A fitted model's guesses (not simulated directly):

Compound & Method & Free energy of grain boundary segregation [eV] \\
\hline
C in W at 650 K & ML-r²SCAN & -2.83 \\